Surrogate-model predictions

{"formula": "silicon", "case": "substitutional Sr impurity adjacent to interstitial Cu", "xc": "estimated HSE06 hybrid DFT", "remark": "shallow levels aren't counted", "(2+/+) level's depth below the conduction band minimum [eV]": 1.07}
{"formula": "indium phosphide", "case": "Be-for-In substitution adjacent to a Ti-for-In substitution", "xc": "ML-estimated HSE06 hybrid DFT", "remark": "shallow levels aren't counted", "(0/-) level relative to the valence band maximum [eV]": 1.28}
{"formula": "3C-silicon carbide", "case": "Li–vacancy pair moving on the C sublattice, charge state +1", "xc": "ML-r2SCAN meta-GGA", "migration barrier [eV]": 4.83}
{"formula": "2H-molybdenum disulfide", "sg": "P6₃/mmc, #194", "case": "Ag-for-Mo substitution adjacent to interstitial vanadium", "xc": "ML-HSE06 hybrid DFT", "association energy for EF at midgap (> 0 is attractive) [eV]": 2.03}
{"formula": "alpha-Al2O3", "sg": "R-3c", "case": "Ga on O's site next to interstitial Cl", "xc": "ML-HSE06 hybrid DFT", "association energy for Ga(O)••• + Clᵢ• → (Ga(O)–Clᵢ)•••• (> 0 is attractive) [eV]": 0.57}
{"formula": "quartz (silica)", "sg": "P3₂21, #154", "case": "Ga-for-Si substitution adjacent to a Se-for-O substitution", "xc": "ML-predicted HSE06 hybrid DFT", "association energy for neutral pair from neutral constituents (> 0 is attractive) [eV]": 2.3}
{"formula": "zinc-blende boron nitride", "case": "diffusion of interstitial Cu, charge state 0", "xc": "ML-estimated r2SCAN meta-GGA", "migration barrier [eV]": 0.54}
{"formula": "monoclinic hafnium oxide", "sg": "P2₁/c, #14", "case": "Ca-for-Hf substitution adjacent to a Ca-for-Hf substitution", "xc": "ML-HSE06 hybrid DFT", "remark": "shallow levels aren't counted", "(2-/4-) level's depth below the conduction band minimum [eV]": 3.65}
{"formula": "gallium arsenide", "case": "Y-for-Ga substitution adjacent to interstitial Li", "xc": "surrogate HSE06 hybrid DFT", "association energy for Y(Ga)× + Liᵢ• → (Y(Ga)–Liᵢ)• (> 0 is attractive) [eV]": 0.1}
{"formula": "sphalerite (zinc sulfide)", "case": "Al-for-Zn substitution adjacent to a Ca-for-Zn substitution", "xc": "ML-estimated HSE06 hybrid DFT", "association energy for Al(Zn)• + Ca(Zn)× → (Al(Zn)–Ca(Zn))• (> 0 is attractive) [eV]": 0.09}
{"formula": "zinc-blende SiGe", "case": "Ag-for-Ge substitution adjacent to interstitial Cu, an ordered alloy", "xc": "ML-estimated HSE06 hybrid DFT", "association energy for Ag(Ge)′′ + Cuᵢ× → (Ag(Ge)–Cuᵢ)′′ (> 0 is attractive) [eV]": 1.07}
{"formula": "wurtzite AlN", "sg": "P63mc", "case": "Fe on Al's site next to K on Al's site", "xc": "surrogate HSE06 hybrid DFT", "association energy for neutral pair from neutral constituents (> 0 is attractive) [eV]": 0.56}